| compound | theory | remark | threshold voltage shift [V] |
|---|---|---|---|
| amorphous SiO2/HfO2 interface modified by an oxide layer of 50 at.% Cs and 50 at.% Sc on a cation basis | ML-r2SCAN | a learned potential made the glass; this method failed a lab check; the HfO2 is largely crystalline | -1.089 |
| amorphous SiO2/HfO2 interface with 3.6×10¹⁴ cations per cm² (50% Li, 50% U) added as an oxide layer | ML-r2SCAN | a learned potential made the glass; this method failed a lab check; the HfO2 is largely crystalline | -0.594 |
| amorphous SiO2/HfO2 with an oxide layer of 50% Ce and 50% Na | ML-r2SCAN | a learned potential made the glass; this method failed a lab check; the HfO2 is largely crystalline | -0.973 |
| amorphous SiO2/HfO2 interface modified by an oxide layer of 75 at.% Ga and 25 at.% Li on a cation basis | ML-r2SCAN | a learned potential made the glass; this method failed a lab check; the HfO2 is largely crystalline | -0.296 |
| amorphous SiO2/HfO2 interface modified by an oxide layer of 75 at.% Sc and 25 at.% Ge on a cation basis | ML-r2SCAN | a learned potential made the glass; this method failed a lab check; the HfO2 is largely crystalline | -0.119 |
| amorphous SiO2/HfO2 with an oxide layer of 75% Tc and 25% Nb | ML-r2SCAN | a learned potential made the glass; this method failed a lab check; the HfO2 is largely crystalline | -0.192 |
| amorphous SiO2/HfO2 interface modified by an oxide layer of 75 at.% Po and 25 at.% Mg on a cation basis | ML-r2SCAN | a learned potential made the glass; this method failed a lab check; the HfO2 is largely crystalline | -0.782 |
| amorphous SiO2/HfO2 interface modified by an oxide layer of 75 at.% Sr and 25 at.% W on a cation basis | ML-r2SCAN | a learned potential made the glass; this method failed a lab check; the HfO2 is largely crystalline | -0.915 |
| amorphous SiO2/HfO2 interface modified by an oxide layer of 50 at.% Li and 50 at.% Sr on a cation basis | ML-r2SCAN | a learned potential made the glass; this method failed a lab check; the HfO2 is largely crystalline | -1.048 |
| amorphous SiO2/HfO2 interface with 10.9×10¹⁴ cations per cm² (50% Ga, 50% Ho) added as an oxide layer | ML-r2SCAN | a learned potential made the glass; this method failed a lab check; the HfO2 is largely crystalline | -0.146 |
| amorphous SiO2/HfO2 interface modified by an oxide layer of 75 at.% Mo and 25 at.% Ac on a cation basis | ML-r2SCAN | a learned potential made the glass; this method failed a lab check; the HfO2 is largely crystalline | -0.391 |
| amorphous SiO2/HfO2 interface modified by an oxide layer of 75 at.% Ba and 25 at.% Ca on a cation basis | ML-r2SCAN | a learned potential made the glass; this method failed a lab check; the HfO2 is largely crystalline | -1.278 |